Machine-learning estimates, not calculations

the rhombohedral Ti2O3(0001)/orthorhombic Ni3B(010) interface was studied in surrogate r²SCAN+rVV10, where its ideal work of separation equals 3.4 J/m².
the CaF2-type NiSi2(111)/hexagonal MoSe2(0001) interface was studied in surrogate r²SCAN+rVV10 (remark: this method failed a lab check: work of separation), where its ideal work of separation equals 0.4 J/m².
Within surrogate r²SCAN+rVV10, a film of CuZn(110) on WO3(010) (remark: this method failed a lab check: a work of adhesion's change between two substrates) is found to have an ideal work of separation of 0.8 J/m².
Within surrogate r²SCAN+rVV10, the orthorhombic AuSn4(110)/hexagonal Co(10-11) interface is found to have an ideal work of separation of 2.8 J/m².
Within surrogate r²SCAN+rVV10, the trigonal AgScSe2(10-10)/cubic Na2S(111) interface is found to have an ideal work of separation of 0.3 J/m².
the orthorhombic Nb3B4(001)/trigonal La2O3(0001) interface was studied in surrogate r²SCAN+rVV10 (remark: this method failed a lab check: work of separation), where its ideal work of separation equals 2.2 J/m².
the orthorhombic Si2N2O(100)/cubic K2Pt(110) interface was studied in surrogate r²SCAN+rVV10, where its ideal work of separation equals 2.1 J/m².
Within surrogate r²SCAN+rVV10, the cubic LaSe(100)/hexagonal AuSn(10-11) interface is found to have an ideal work of separation of 1.7 J/m².
Within surrogate r²SCAN+rVV10, the hexagonal TlInS2(0001)/rhombohedral BiI3(0001) interface is found to have an ideal work of separation of 0.2 J/m².
P6/mmm LaZn5(0001) on I-42m V3S(110) was studied in surrogate r²SCAN+rVV10, where its ideal work of separation equals 2.6 J/m².
Within surrogate r²SCAN+rVV10, P-3m1 Sc2C(10-10) on Fm-3m NaCl(100) (remark: this method failed a lab check: work of separation) is found to have an ideal work of separation of 0.5 J/m².
P63/mmc Nd(0001) on I4/mcm CuAl2(211) was studied in surrogate r²SCAN+rVV10, where its ideal work of separation equals 2.6 J/m².